Estimates, from a fitted model

For each compound: ML-estimated Debye temperature [K]; ML-estimated room-temperature thermal conductivity [W/(m K)]; ML-estimated nanoindentation hardness [GPa]; ML-estimated incompressibility [GPa]; ML-estimated melting point [K]
intermetallic Mo3Y | 355 34.9 5.4 173 2079
intermetallic SrBa2Bi2 | 147 1.08 1.24 25.2 1395
HSi4 | 472 18.7 6.7 53 985
Sb7Cl3 | 177 1.11 1.23 28.9 651
Ta0.04Ti0.96B1.97 (tantalum titanium boride) | 1150 102 26.7 252 3451
intermetallic HfVY | 213 7.4 2.35 72 1585
Ir0.91S0.04Se1.96 | 246 4.90 4.50 115 1494
intermetallic YGaCu | 339 21.5 5.2 86 1353
Ba3Ta2Pb3O14 (barium tantalum lead oxide) | 322 1.46 5.3 114 1684
TaGePt | 253 5.6 5.0 207 1730
intermetallic CeCoZn | 215 6.2 3.96 68 1013
Nb5Cu4Ge4 (niobium copper germanide) | 391 9.6 7.2 169 1667
HgAg2Ca5P3F5 | 324 1.38 3.40 67 1330
intermetallic NaTmCr | 188 8.8 0.88 26.3 978
HfNbP (hafnium niobium phosphide) | 385 19.2 10.6 179 2702
SP2 | 237 8.1 1.77 11.9 666
GdRu4Sb12 | 262 2.56 4.60 102 1393
La2SnGe2 (lanthanum tin germanide) | 246 7.2 3.16 64 1429
intermetallic Cr0.71Ru0.29 | 481 9.5 6.1 223 1790
K2BeI2Cl2 | 153 0.70 0.60 14.9 705
NiS1.9Se0.1 (Pa-3) | 418 4.67 7.1 90 1220
Ag3NbTe4 (silver niobium telluride) | 143 1.06 1.49 20.6 1025
Be2SnS4 | 367 3.66 3.76 57 1352
intermetallic NiRhIn5 | 251 34.8 3.55 93 989